| crystal | space group | system | theory | remark | formation energy with Fermi level in mid gap [eV] |
|---|---|---|---|---|---|
| Zn3BeTe4 | I-42m, tetragonal | Al substitutional on Be, in the growth regime where the defect forms most readily | ML-r²SCAN+rVV10 with HSE06 band edges | further charges may be stable | 0.50 |